ML-r²SCAN+rVV10 gives the (1-11) surface of Zr3Nb6Te5 (space group P-1) a specific surface energy of 0.97 J/m2.

ML-r²SCAN+rVV10 predicts that the (10-11) surface of Sr6PtBi2 (space group P-62m) has a specific surface energy of 0.61 J/m2.

ML-r²SCAN+rVV10 predicts that the (101) surface plane of tetragonal Ag2 B1 Ga1 Te4 (space group I$\bar{4}$) has a specific surface energy of 0.40 J/m2.

ML-DFT (r2SCAN) predicts that the (210) surface plane of orthorhombic Co1 Mo1 Si1 (space group Pnma) has a specific surface energy of 2.50 J/m2.

ML-DFT (r2SCAN) predicts that the (100) surface plane of orthorhombic Ag3 Ca1 Sc2 (space group Cmcm) has a specific surface energy of 0.99 J/m2.

ML-r²SCAN+rVV10 predicts that the (110) surface of Cu2AlGaO4 (space group P-1) has a specific surface energy of 1.19 J/m2.

ML-r²SCAN+rVV10 gives the (0001) surface plane of rhombohedral I2 Pt1 Sr2 (space group R$\bar{3}$m) a specific surface energy of 0.08 J/m2.

ML-DFT (r2SCAN) gives the (105) surface plane of tetragonal Cu3 Hf1 In9 Sc38 Zn3 (space group P4/mmm) a specific surface energy of 1.36 J/m2.

ML-DFT (PBEsol) predicts that the (010) surface plane of orthorhombic Ir1 O4 Sr1 (space group Cmc2$_1$) has a specific surface energy of 0.61 J/m2.

ML-r²SCAN+rVV10 gives the (112) surface plane of tetragonal Bi4 C5 P4 (space group P4/ncc) a specific surface energy of 0.48 J/m2.

ML-DFT (r2SCAN) predicts that the (001) surface plane of monoclinic Ga1 In2 Ni2 (space group C2/m) has a specific surface energy of 1.08 J/m2.

ML-DFT (r2SCAN) gives the (221) surface of Mo3Cr (space group Pm-3n) a specific surface energy of 3.16 J/m2.